Values estimated by a neural network for materials that may not exist (not calculations):

ML-r²SCAN+D3 gives non-crystalline Ga–Ge–Te–Se (37 at.% Ga, 20 at.% Ge, 35 at.% Te and 8 at.% Se) (remark: a learned potential made the glass) an energy of formation per atom of -0.23 eV per atom.
ML-r²SCAN+D3 gives non-crystalline Si–As (44 at.% Si and 56 at.% As) (remark: a learned potential made the glass) an energy of formation per atom of -0.25 eV per atom.
ML-r2SCAN meta-GGA predicts that amorphous Ta47Se35Y18 oxide (remark: a learned potential made the glass) has an energy of formation per atom of -2.59 eV per atom.
ML-r2SCAN meta-GGA predicts that non-crystalline Si-Ta-Sc-O-N (cation ratio Si:Ta:Sc = 66:23:11, N/(N+O) = 0.09) (remark: a learned potential made the glass) has an energy of formation per atom of -2.79 eV per atom.
ML-r²SCAN+D3 predicts that non-crystalline Mg–Te–Se–S (8 at.% Mg, 61 at.% Te, 23 at.% Se and 8 at.% S) (remark: a learned potential made the glass) has an energy of formation per atom of -0.06 eV per atom.
ML-r2SCAN meta-GGA gives amorphous Ta49As35Mg10Al6 oxide (remark: a learned potential made the glass) an energy of formation per atom of -2.62 eV per atom.
ML-r2SCAN meta-GGA gives non-crystalline Si-La-O-N (cation ratio Si:La = 87:13, N/(N+O) = 0.37) (remark: a learned potential made the glass) an energy of formation per atom of -2.25 eV per atom.
ML-r²SCAN+D3 predicts that non-crystalline Si–As–Te (11 at.% Si, 28 at.% As and 61 at.% Te) (remark: a learned potential made the glass) has an energy of formation per atom of 0.08 eV per atom.
ML-r2SCAN meta-GGA gives non-crystalline AlSiYOx (Al:Si:Y = 64:27:9) (remark: a learned potential made the glass) an energy of formation per atom of -3.13 eV per atom.
ML-r²SCAN+D3 gives non-crystalline Ge–Se–S (35 at.% Ge, 13 at.% Se and 52 at.% S) (remark: a learned potential made the glass) an energy of formation per atom of -0.25 eV per atom.
ML-r2SCAN meta-GGA predicts that non-crystalline Ga-Al-Ti-O-N (cation ratio Ga:Al:Ti = 54:35:11, N/(N+O) = 0.17) (remark: a learned potential made the glass) has an energy of formation per atom of -2.35 eV per atom.
ML-r2SCAN meta-GGA gives non-crystalline Si-Y-O-N (cation ratio Si:Y = 82:18, N/(N+O) = 0.26) (remark: a learned potential made the glass) an energy of formation per atom of -2.50 eV per atom.
ML-r²SCAN+D3 gives non-crystalline Si–As–Sb–Te–S (10 at.% Si, 26 at.% As, 26 at.% Sb, 8 at.% Te and 30 at.% S) (remark: a learned potential made the glass) an energy of formation per atom of -0.14 eV per atom.
ML-r²SCAN+D3 gives amorphous Sb18Ga23Te41Se18 (remark: a learned potential made the glass) an energy of formation per atom of -0.25 eV per atom.
ML-r2SCAN meta-GGA predicts that non-crystalline SiTaOx (Si:Ta = 56:44) (remark: a learned potential made the glass) has an energy of formation per atom of -2.92 eV per atom.
ML-r2SCAN meta-GGA predicts that non-crystalline GaTaOx (Ga:Ta = 89:11) (remark: a learned potential made the glass) has an energy of formation per atom of -2.35 eV per atom.